Values estimated by a neural network for materials that may not exist (not calculations).

| Formula | Symmetry | Case | Theory | Remark | Result |
|---|---|---|---|---|---|
| C5H16BrN2O4NiPd | P-1 | - | ML-HSE06 | - | estimated energy gap 3.9 eV |
| junction between InP0.625As0.375 and In0.125Al0.6875Ga0.1875As0.625Sb0.375 on a (110) InP substrate | - | - | ML-HSE06 + spin-orbit coupling | this method failed a lab check | ΔEv (first layer relative to the second layer) -0.2 eV |
| non-crystalline Sb23S66Se11 | - | - | ML-r2SCAN with HSE06's shift | a learned potential made the glass; this method failed a lab check | estimated optical band gap (Tauc) 1.6 eV |
| (101) GaAu3Al2 surface | Fmmm, No. 69 | - | ML-r2SCAN | - | electron work function 4.5 eV |
| junction between β-Al0.25In0.5Ga1.25O3 and β-Ga1.75In0.25O3 on a (001) β-Al1.25Ga0.75O3 substrate | - | - | an ML model of a dielectric-dependent hybrid + spin-orbit coupling | this method failed a lab check | ΔEv (first layer relative to the second layer) 0.2 eV |
| bilayer SnAs2Te4 | - | - | ML-r2SCAN+rVV10 | this method failed a lab check | separation energy per unit area 0.34 J m-2 |
| Co2K6O7 | P-1, No. 2 | - | ML-r2SCAN+U | - | me* 31 mₑ |
| film of hexagonal Re(0001) on α-GaGeTe(0001) | - | - | ML-r2SCAN+rVV10 with HSE06 band edges | this method failed a lab check | φBn 0.3 eV |
| junction between In0.1875Al0.625Ga0.1875As0.5P0.5 and Ga0.53125Si0.46875 on a (001) Si0.25Ge0.75 substrate | - | - | ML-HSE06 + spin-orbit coupling | this method failed a lab check | ΔEc (second layer relative to the first layer) -0.2 eV |
| (001) ordered TiSn1.5Si0.5 surface | Pmma, No. 51 | - | ML-r2SCAN | - | electron work function 4.3 eV |
| non-crystalline Zr0.83B0.17O0.918N0.665 | - | - | ML-r2SCAN+rVV10 | a learned potential made the glass | dens. 5.2 g/cc |
| MgCaTe2 | Pmc21 | Ca on Te's site | ML-r2SCAN+rVV10 with HSE06 band edges | further charges may be stable | acceptor level (0/-1) above Ev 2.6 eV |
| La3Tl electrode on amorphous ZrO2 | - | - | ML-r2SCAN | a learned potential made the glass; this method failed a lab check | effective work function 3.6 eV |
| Pt alloyed with Hg (T = 600 K) | - | - | ML-r2SCAN | - | free energy of solute segregation to grain boundaries -0.3 eV |
| ScCuBaTe2Se | Cmcm, No. 63 | Mg_Cu | ML-HSE06 | further charges may be stable | donor level (+1/0) above Ev 1.0 eV |
| LaIr5/AlP(110) interface | - | - | ML-r2SCAN | - | interfacial energy γ -0.4 J m-2 |
| Cu6CoNi2 | P-6, No. 174 | - | ML-r2SCAN | - | compression modulus 179 GPa |
| junction between Ga0.6875In0.3125As and In0.25Ga0.75As0.625Sb0.375 on a (001) AlSb substrate | - | - | ML-HSE06 + spin-orbit coupling | this method failed a lab check | ΔEv (first layer relative to the second layer) -0.1 eV |
| interface between In(101) and GeO2(110) (rutile type) | - | - | ML-r2SCAN+rVV10 | this method failed a lab check | interface separation energy 1.0 J m-2 |
| Ag3Pt2Mg4 | Pmma, No. 51 | - | ML-r2SCAN | - | estimated energy gap 0.0 eV |
| PbZr0.75Ti0.25O3/Ba0.5Sr0.5Sn0.75Ge0.25O3 on KTa0.75Nb0.25O3(001) | - | - | an ML model of a dielectric-dependent hybrid + spin-orbit coupling | this method failed a lab check | ΔEv (first layer relative to the second layer) 1.4 eV |
| zircon-type HfSiO4(100) on top of hexagonal MoS2(0001) | - | - | ML-r2SCAN+rVV10 with HSE06 band edges | - | ΔEv (film relative to the substrate) -3.4 eV |
| V5CdTl4O15Br | P4, No. 75 | - | ML-r2SCAN | - | me* 11 mₑ |
| NiAu2As2 | P2/m | - | ML-r2SCAN | - | room-temperature resistivity 27 μΩ cm |